Properties predicted by machine learning for materials that may not exist (not first-principles results).

Q: What does ML-r²SCAN and r²SCAN+rVV10 give for As2SeS6 in R3, No. 146?
A: The ε_s is 15.

Task: estimate the ML-r2SCAN result for Sr2CoBr7 in P3m1.
Answer: ε_s 10

Q: What does ML-r2SCAN give for TiSnO4 in I-4m2, No. 119?
A: The ε_s is 36.

Task: estimate the ML-r²SCAN and r²SCAN+rVV10 result for KLuZnSe3 in Cmcm, No. 63.
Answer: ε_s 11

Task: estimate the ML-r2SCAN result for SrAg2GeS4 in P3221, No. 154.
Answer: ε_s 12

Q: What does ML-r²SCANh give for yttrium vanadate in Cm, No. 8?
A: The ε_s is 12.

Q: What does ML-r²SCAN+rVV10 give for Li3TlGa2O6 in Cmc21, No. 36?
A: The ε_s is 10.

Q: What does ML-r²SCAN and r²SCAN+rVV10 give for PtHgSeS2 in C2/m, No. 12?
A: The ε_s is 17.

Q: What does ML-HSE06 give for AcV2FeCuO8 in P1?
A: The ε_s is 16.

Q: What does ML-HSEsol give for Hf2Pd2GaBi in I-42d, No. 122?
A: The ε_s is 22.

Task: estimate the ML-r²SCAN and r²SCAN+rVV10 result for Ag2In2SnSe6 in Cc, No. 9.
Answer: ε_s 11

Task: estimate the ML-r2SCAN result for caesium hexafluoroarsenate in R-3, No. 148.
Answer: ε_s 4.6